These notes report only estimates from a machine-learned model of what the named methods would give, not calculations or measurements. Some random noise has been added.

What does estimated r²SCAN give for the segregation energy per dopant atom of interstitial iron where CaSi meets Si (110) (remark: an idealized interface)? -1.34 eV.
Method: estimated r²SCAN; property: best-site segregation energy (interface minus semiconductor interior); structure: a single tungsten interstitial sitting between the TaB₂ film and the Si (111) surface (remark: an idealized interface); value: about -1.9 eV.
Applied to an interstitial gold atom at the plane of contact between TiSi and SiGe (001) (remark: an idealized interface), estimated r²SCAN gives the dopant segregation energy (positive if the dopant prefers the semiconductor interior to every interface site) as about -3.05 eV.
In the case of a single chromium interstitial at the interface that Ge (001) forms with YB₂ (relaxed from COD 1510853) (remark: an idealized interface), the segregation energy (energy change on moving the dopant from inside the semiconductor to its most stable interface site) from estimated r²SCAN is -2.2 eV.
Here the interfacial segregation energy (energy at the preferred interface site, taking the semiconductor interior as zero) for tin on the Si sublattice at the interface of Sc on Si (001) (remark: an idealized interface) is given by estimated r²SCAN as -0.68 eV.
The estimated r²SCAN prediction for the solute segregation energy (energy with the dopant at its preferred interface site less that with it in the semiconductor) of one zinc atom in an interstitial position in the interfacial region of Ti₂Pd/Ge (110) (remark: an idealized interface) is -2.4 eV.
When an interface between a-Ta₀.₆Si₀.₄O₂.₃ and Si (001) containing substitutional arsenic on the Si site (remark: an idealized interface; a learned potential made the glass) is treated with estimated r²SCAN, the solute segregation energy (energy with the dopant at its preferred interface site less that with it in the semiconductor) is about -0.8 eV.
Density functional theory with estimated r²SCAN puts the dopant segregation energy for an extra gold atom between lattice sites where Zn meets Si (110) (remark: an idealized interface) at -3.1 eV.
This section concerns interstitial hafnium where Y meets Si (001) (remark: an idealized interface), whose dopant segregation energy (best interface site relative to the semiconductor interior, negative if the interface is preferred) in estimated r²SCAN is about -2.3 eV.
Within estimated r²SCAN, the segregation energy (negative when the best interface site is more stable than a site inside the semiconductor) for an interface between PdGa and Si (111) containing the C_Si substitutional defect (remark: an idealized interface) comes to -0.4 eV.
For a system consisting of the ScNiSi/Si (111) heterointerface hosting an extra gold atom between lattice sites (remark: an idealized interface), the estimated r²SCAN interface segregation energy (lowest-energy interface site minus semiconductor bulk site) is -0.7 eV.
Estimated r²SCAN segregation energy (negative when the best interface site is more stable than a site inside the semiconductor) for a substitutional magnesium atom at the interface of Ge (001) with an overlayer of NiSi (MnP type) (remark: an idealized interface): -2.1 eV.
In estimated r²SCAN, the segregation energy (final minus initial energy as the dopant leaves the semiconductor interior for the best interface site) associated with one nitrogen atom in an interstitial position at the buried interface of VCoSi (relaxed from COD 8102916)-covered Si (111) (remark: an idealized interface) is -1.6 eV.
